Surrogate-model predictions

With surrogate HSE06, we obtain for tantalum migration by the interstitial mechanism in Al2O3 [C2/m] (θ-phase, charge +2) a migration barrier of 1.29 eV.

Calculations on Cd migration by the vacancy mechanism in Ge [Fd-3m] (diamond-cubic, on Ge's site, paired with a vacancy of Ge, charge 0) with ML-r2SCAN yield a long-range migration barrier of 1.28 eV.

Calculations on a single Mg atom replacing Sc directly beside the Sc vacancy in cubic Sc2O3 [Ia-3] with ML-HSE06 (remark: shallow levels aren't counted) yield a (-1/-2) level measured from the valence band maximum of 1.99 eV.

With surrogate HSE06, we obtain for interstitial Na adjacent to interstitial Co in wurtzite GaN [P63mc] an equilibrium binding energy at the valence band's top of -0.86 eV.

With surrogate HSE06, we obtain for one Te atom in place of a host O atom adjacent to Fe occupying one Ga site in β-Ga2O3 (remark: shallow levels aren't counted) a (+5/+4) level measured from the valence band maximum of 0.58 eV.

With ML-predicted r2SCAN, we obtain for interstitially diffusing F in Ag (fcc) a long-range migration barrier of 0.33 eV.

Calculations on Ba replacing a Si atom paired with a Li_i interstitial in alpha-quartz SiO2 [P3221] with surrogate HSE06 yield a charge-conserving binding energy for Ba_Si(-1) + Li_i(+1) → Ba_Si–Li_i(0) of 2.07 eV.

With estimated HSE06, we obtain for arsenic on the carbon site next to substitutional chromium on the carbon sublattice in cubic diamond (C) (remark: shallow levels aren't counted) a ε(+2/+1) − E_V of 0.98 eV.

With ML-r2SCAN, we obtain for the -2 state of interstitially diffusing Si in cuprite Cu2O an energy barrier for diffusion (excluding formation) of 0.69 eV.

With ML-estimated HSE06, we obtain for Si on Y's site next to Ti on Y's site in cubic Y2O3 [Ia-3] (remark: shallow levels aren't counted) a CBM-referenced depth of ε(+3/+2) of 5.26 eV.

With ML-HSE06, we obtain for interstitial Cu next to interstitial Si in c-Si a binding energy for all-neutral constituents of 1.43 eV.

Calculations on Au interstitial in charge state -1 in wurtzite BeO with ML-HSE06 yield a kinetic barrier to long-range diffusion of 1.16 eV.

With ML-estimated HSE06, we obtain for Ga atom at an interstitial site carrying total charge +1 in garnet Y3Al5O12 a migration enthalpy of 0.71 eV.

Calculations on the As_O-C_O pair in rutile SnO2 with ML-HSE06 (remark: shallow levels aren't counted) yield a transition level above valence band (+5/+3) of 1.36 eV.

Calculations on tantalum replacing a silicon atom beside cobalt on the carbon site in 4H-SiC with estimated HSE06 yield a charge-conserving binding energy for Co_C(0) + Ta_Si(+1) → Co_C–Ta_Si(+1) of 1.01 eV.

Calculations on a nearest-neighbor pair of Sr replacing a Hf atom and Na replacing a Hf atom in polar orthorhombic HfO2 [Pca21] with ML-HSE06 (remark: shallow levels aren't counted) yield a transition level above valence band (0/-1) of 1.03 eV.